* Hg2Sn2K4TeS7 in #160: ML-HSEsol E_form -0.78 eV atom⁻¹